Values estimated by a neural network for materials that may not exist.

CaSnO3(001) (orthorhombic perovskite structure)/Rh(111) interface
functional: ML-r²SCAN+rVV10 with HSE06 band edges
electron Schottky barrier: 1.1 eV